Output of a DFT surrogate:

| compound | symmetry | theory | predicted band gap [eV] |
|---|---|---|---|
| Cs4Y5Te4I2Cl8 | F-43m | ML-HSE06 hybrid DFT | 0.00 |
| BiPtSbO6 | P312 | ML-HSE06 hybrid DFT | 2.92 |
| Nb<sub>2</sub>Ni<sub>3</sub>Se<sub>8</sub> | Pbam | ML-HSE06 hybrid DFT | 0.77 |
| Rb<sub>2</sub>CoI<sub>4</sub> | P2<sub>1</sub>/m | ML-HSE06 hybrid DFT | 3.45 |
| LiLaSeO<sub>4</sub> | Cmcm | ML-HSE06 hybrid DFT | 4.50 |
| Sc2CrO6 | P42/mnm | an ML model of an optimally tuned hybrid with spin-orbit coupling | 1.61 |
| SbYO<sub>3</sub> | P2<sub>1</sub>/c | ML-HSE06 hybrid DFT | 3.76 |
| AlHfTe | P4/nmm | ML-HSE06 hybrid DFT | 0.00 |